Estimated by a model fitted to DFT

P63/mcm Mn5Ge3(10-10) on P63/mmc Ru(10-11)
functional: ML-predicted r2SCAN+rVV10
work per unit area to separate the interface into two free surfaces: 4.1 J m⁻²